Q: What does ML-r²SCAN+rVV10 give for P63/mmc Zn(0001) on Pm-3m BaZrO3(100) (remark: this method failed a lab check)?
A: The work of separation is 0.8 J/m2.

Task: estimate the ML-r²SCAN+rVV10 result for tetragonal TiGa$_3$(001) grown on tetragonal Zn$_3$P$_2$(101) (remark: this method failed a lab check).
Answer: work of separation 1.7 J/m2

Task: estimate the ML-r²SCAN+rVV10 result for P4/mmm TaRu(101) on R-3m GeSb2Te4(0001) (remark: this method failed a lab check).
Answer: work of separation 1.8 J/m2

Q: What does ML-r²SCAN+rVV10 give for body-centered cubic Li(100) grown on cubic SrZrO$_3$(100) (remark: this method failed a lab check)?
A: The work of separation is 1.4 J/m2.

Q: What does ML-r²SCAN+rVV10 give for face-centered cubic Pb(110) grown on face-centered cubic Au(111) (remark: this method failed a lab check)?
A: The work of separation is 1.5 J/m2.

Task: estimate the ML-r²SCAN+rVV10 result for NaCl-type LiI(111) grown on trigonal Sb$_2$Te(0001) (remark: this method failed a lab check).
Answer: work of separation 0.3 J/m2

Q: What does ML-r²SCAN+rVV10 give for orthorhombic MoO$_3$(100) grown on tetragonal Ba$_4$As$_2$O(001) (remark: this method failed a lab check)?
A: The work of separation is 1.1 J/m2.

Task: estimate the ML-r²SCAN+rVV10 result for InSe(0001) [P$\bar{6}$m2] grown on cubic ZnS(100) (remark: this method failed a lab check).
Answer: work of separation 0.3 J/m2

Q: What does ML-r²SCAN+rVV10 give for cubic CdF$_2$(111) grown on orthorhombic Ba$_2$ZnAs$_2$(010) (remark: this method failed a lab check)?
A: The work of separation is 0.9 J/m2.

Q: What does ML-r²SCAN+rVV10 give for tetragonal Pd$_4$S(100) grown on stannite-type Cu$_2$CdSnTe$_4$(103) (remark: this method failed a lab check)?
A: The work of separation is 2.2 J/m2.

Task: estimate the ML-r²SCAN+rVV10 result for hexagonal WN(10$\bar{1}$2) grown on cubic TiN(100), coincidence cell 2 (remark: this method failed a lab check).
Answer: work of separation 3.6 J/m2

Q: What does ML-r²SCAN+rVV10 give for tetragonal AgAlS$_2$(110) grown on antifluorite Na$_2$O(110) (remark: this method failed a lab check)?
A: The work of separation is 1.6 J/m2.

Q: What does ML-r²SCAN+rVV10 give for Fm-3m CsF(100) on Fm-3m CeO2(111) (remark: this method failed a lab check)?
A: The work of separation is 0.5 J/m2.

Q: What does ML-r²SCAN+rVV10 give for TaN(10$\bar{1}$1) [P$\bar{6}$2m] grown on hexagonal BeO(11$\bar{2}$0) (remark: this method failed a lab check)?
A: The work of separation is 1.1 J/m2.

Task: estimate the ML-r²SCAN+rVV10 result for orthorhombic NiSi(111) grown on rhombohedral KHoS$_2$(10$\bar{1}$1) (remark: this method failed a lab check).
Answer: work of separation 1.0 J/m2

Q: What does ML-r²SCAN+rVV10 give for cubic Ir(111) grown on tetragonal AgGaSe$_2$(101) (remark: this method failed a lab check)?
A: The work of separation is 1.8 J/m2.

Q: What does ML-r²SCAN+rVV10 give for tetragonal Nb$_3$B$_2$(100) grown on α-Zn$_2$SiO$_4$(21$\bar{3}$1) (remark: this method failed a lab check)?
A: The work of separation is 2.8 J/m2.

Task: estimate the ML-r²SCAN+rVV10 result for P63/mmc MoS2(0001) on P4/mbm Mo3B2(201) (remark: this method failed a lab check).
Answer: work of separation 1.2 J/m2

Q: What does ML-r²SCAN+rVV10 give for cubic PtAl(100) grown on tetragonal MoSi$_2$(110) (remark: this method failed a lab check)?
A: The work of separation is 3.0 J/m2.

Task: estimate the ML-r²SCAN+rVV10 result for fcc Cu(110) grown on trigonal GeS$_2$(0001) (remark: this method failed a lab check).
Answer: work of separation 1.9 J/m2

Q: What does ML-r²SCAN+rVV10 give for tetragonal CsAgO(100) grown on rhombohedral RbLaO$_2$(10$\bar{1}$4) (remark: this method failed a lab check)?
A: The work of separation is 0.4 J/m2.

Q: What does ML-r²SCAN+rVV10 give for monoclinic HfTe$_3$(001) grown on hexagonal MoTe$_2$(0001) (remark: this method failed a lab check)?
A: The work of separation is 0.3 J/m2.

Q: What does ML-r²SCAN+rVV10 give for cubic LiCl(100) grown on rhombohedral Bi$_2$Te$_2$Se(0001) (remark: this method failed a lab check)?
A: The work of separation is 0.2 J/m2.

Q: What does ML-r²SCAN+rVV10 give for cubic ZrO$_2$(111) grown on monoclinic Ba$_2$ZnO$_3$(001) (remark: this method failed a lab check)?
A: The work of separation is 1.3 J/m2.

Task: estimate the ML-r²SCAN+rVV10 result for cubic Cs$_2$PbCl$_6$(110) grown on rhombohedral AgScO$_2$(01$\bar{1}$2) (remark: this method failed a lab check).
Answer: work of separation 0.5 J/m2

Q: What does ML-r²SCAN+rVV10 give for cubic V$_3$Sb(100) grown on hexagonal LaGa$_2$(10$\bar{1}$1) (remark: this method failed a lab check)?
A: The work of separation is 2.6 J/m2.

Task: estimate the ML-r²SCAN+rVV10 result for body-centered cubic W(100) grown on rhombohedral KTbS$_2$(10$\bar{1}$4) (remark: this method failed a lab check).
Answer: work of separation 1.6 J/m2

Task: estimate the ML-r²SCAN+rVV10 result for cubic Pd$_{16}$S$_7$(110) grown on monoclinic VS$_4$(11$\bar{1}$) (remark: this method failed a lab check).
Answer: work of separation 1.3 J/m2

Task: estimate the ML-r²SCAN+rVV10 result for orthorhombic NiGe(101) grown on face-centered cubic Al(100), coincidence cell 2 (remark: this method failed a lab check).
Answer: work of separation 2.8 J/m2

Q: What does ML-r²SCAN+rVV10 give for cubic Mo$_3$Ga(100) grown on orthorhombic SrSi$_6$N$_8$(010) (remark: this method failed a lab check)?
A: The work of separation is 2.8 J/m2.

Task: estimate the ML-r²SCAN+rVV10 result for P63/mmc Lu(10-10) on Cmc21 Cs2Se3(010) (remark: this method failed a lab check).
Answer: work of separation 1.8 J/m2

Task: estimate the ML-r²SCAN+rVV10 result for tetragonal Cu$_2$HgSiTe$_4$(001) grown on orthorhombic Gd$_3$NbO$_7$(100), coincidence cell 2 (remark: this method failed a lab check).
Answer: work of separation 0.9 J/m2